{"compound": "Ca5As3", "space_group": "Pnma, no. 62", "method": "ML-r2SCAN, quasi-harmonic to first order", "average linear CTE at 300 K (r2SCAN) [ppm/K]": 16.0}
{"compound": "CrFeY4", "space_group": "P4/mmm", "method": "ML-r2SCAN meta-GGA", "estimated electronic band gap [eV]": 0.00}
{"compound": "HfBi8Lu7O32", "space_group": "I4, no. 79", "system": "(101)-oriented surface", "method": "ML-r2SCAN meta-GGA", "surface energy σ [J m-2]": 1.10}
{"compound": "AgHP2O6", "space_group": "C2/c, no. 15", "method": "ML-HSE06 hybrid DFT", "ε_∞": 2.61}
{"compound": "Zr3PtC", "space_group": "Cmcm", "system": "Pt and Zr on each other's sites, charge: 0", "method": "ML-r2SCAN meta-GGA", "energy cost of swapping two nearby atoms [eV]": 4.04}
{"compound": "Gd2BaO4", "space_group": "Pnma, no. 62", "method": "ML-r2SCAN meta-GGA", "bulk modulus B_0 [GPa]": 114}
{"compound": "Rh6Sm2CaC14", "space_group": "I41/amd, no. 141", "method": "ML-r2SCAN meta-GGA", "remark": "4f levels left out", "estimated electronic band gap [eV]": 0.00}
{"compound": "F-43m boron arsenide (111)B/R-3m NaHoS2(0001) interface", "method": "ML-r2SCAN+rVV10 with HSE06 band edges", "remark": "4f levels left out", "valence band offset ΔE_v (positive if lower in NaHoS2) [eV]": 0.68}